ML-r2SCAN meta-GGA predicts that ThAl<sub>2</sub>SrO<sub>6</sub> (#123) has an electron effective mass m* of 0.75 m_e. ML-r2SCAN+U predicts that CuCoF4 (Cmmm) has an electron effective mass m* of 2.21 m_e. ML-r2SCAN meta-GGA predicts that SrAl2Ge2Se8 (P21) has an electron effective mass m* of 1.01 m_e. ML-r2SCAN meta-GGA predicts that PtMoO4 (P42/m) has an electron effective mass m* of 2.24 m_e. ML-r2SCAN+U predicts that Mn7V5O16 (P21/c) has an electron effective mass m* of 9.7 m_e. ML-r2SCAN meta-GGA predicts that Ag<sub>2</sub>Ba<sub>2</sub>TeSF<sub>2</sub> (#99) has an electron effective mass m* of 0.34 m_e. ML-r2SCAN+rVV10 predicts that C<sub>13</sub>H<sub>12</sub>AlBr<sub>3</sub>N<sub>2</sub> (#2) has an electron effective mass m* of 7.3 m_e. ML-r2SCAN+rVV10 gives PaAuRbTe<sub>3</sub> (#63) an electron effective mass m* of 7.6 m_e. ML-r2SCAN meta-GGA gives Na3LiSn2O6 (C2/m) an electron effective mass m* of 0.38 m_e. ML-r2SCAN meta-GGA gives U<sub>3</sub>CdLi<sub>4</sub>N<sub>8</sub> (#166) an electron effective mass m* of 5.3 m_e. ML-r2SCAN+rVV10 gives InSr<sub>2</sub>KBr<sub>6</sub> (#146) an electron effective mass m* of 1.04 m_e. ML-r2SCAN meta-GGA gives Hg<sub>2</sub>YLiF<sub>8</sub> (#23) an electron effective mass m* of 0.64 m_e.